{"formula": "Mg5Ta6Ti9C6N4", "sg": "#6", "xc": "ML-PBEsol", "magnetic moment [μB per atom]": 0.000}